A fitted model's guesses for known or invented materials (not first-principles results)

Q: What does ML-r2SCAN with hybrid band edges give for amorphous Si0.6Y0.4O1.1N0.47 deposited on 3C-SiC (remark: a learned potential made the glass; this method failed a lab check)?
A: The conduction band offset (insulator relative to the semiconductor) is 2.85 eV.

Q: What does ML-r2SCAN with hybrid band edges give for amorphous Nd0.8Mg0.2O1.4 deposited on MoSe2 monolayer (remark: a learned potential made the glass; this method failed a lab check; 4f levels left out)?
A: The conduction band offset (insulator relative to the semiconductor) is 3.12 eV.

Q: What does ML-r2SCAN with hybrid band edges give for amorphous Mg0.6Hf0.4O1.4 deposited on WS2 monolayer (remark: a learned potential made the glass; this method failed a lab check)?
A: The conduction band offset (insulator relative to the semiconductor) is 2.64 eV.

Task: estimate the ML-r2SCAN with hybrid band edges result for amorphous Mg2In2O5 on GaN (remark: a learned potential made the glass; this method failed a lab check).
Answer: conduction band offset (insulator relative to the semiconductor) -0.99 eV

Task: estimate the ML-r2SCAN with hybrid band edges result for amorphous Mg0.9La0.1O0.64N0.27 deposited on InAs (remark: a learned potential made the glass; this method failed a lab check).
Answer: conduction band offset (insulator relative to the semiconductor) 1.97 eV

Task: estimate the ML-r2SCAN with hybrid band edges result for amorphous HfO2 deposited on SiGe3 (remark: a learned potential made the glass; this method failed a lab check).
Answer: conduction band offset (insulator relative to the semiconductor) 2.35 eV

Q: What does ML-r2SCAN with hybrid band edges give for amorphous Zn0.7Ti0.3O1.11N0.12 on 4H-SiC (remark: a learned potential made the glass; this method failed a lab check)?
A: The conduction band offset (insulator relative to the semiconductor) is -0.66 eV.

Q: What does ML-r2SCAN with hybrid band edges give for amorphous Ta0.7Ti0.3O2.35 deposited on WSe2 monolayer (remark: a learned potential made the glass; this method failed a lab check)?
A: The conduction band offset (insulator relative to the semiconductor) is 0.05 eV.